ML-DFT-r2SCAN predicts that Ca2ScMg6 [Pm] has a transverse elastic wave velocity v_t of 3.12 km s⁻¹.
ML-DFT-r2SCAN predicts that Hf2ON2 [P1, No. 1] (at 300 K) has a constant-volume heat capacity of 2.47 MJ/(m³ K).
ML-r2SCAN+SOC gives ZnSr3O7 [R-3, No. 148] a spin-splitting parameter α of the valence band of 0.0000 eV Å.
ML-DFT-r2SCAN gives Ga4Cu2O [I4/mmm, No. 139] a ρλ along the most favorable axis of 12.4 ×10⁻¹⁶ Ω m².